Output of a DFT surrogate for possibly hypothetical materials (not simulated directly):

Ca2V2O7 (space group P-1)
functional: ML-DFT (r2SCAN)
enthalpy of formation: -3.00 eV per atom

Si2Se3 (space group #166)
functional: ML-r²SCAN+D4
enthalpy of formation: -0.25 eV per atom

CdNa2SiS4 (space group #82)
functional: ML-DFT (r2SCAN)
enthalpy of formation: -1.09 eV per atom

Hf4CoPt (space group Pmn21)
functional: ML-DFT (r2SCAN)
enthalpy of formation: -0.50 eV per atom

Ga2MgSiN4 (space group #82)
functional: ML-DFT (r2SCAN)
enthalpy of formation: -0.98 eV per atom

o-Ni4B3
functional: ML-DFT (r2SCAN)
enthalpy of formation: -0.28 eV per atom

La3Zn2NiGe2 (space group C2/m)
functional: ML-DFT (r2SCAN)
enthalpy of formation: -0.66 eV per atom

GaSrNaB2O6 (space group #9)
functional: ML-DFT (r2SCAN)
enthalpy of formation: -2.60 eV per atom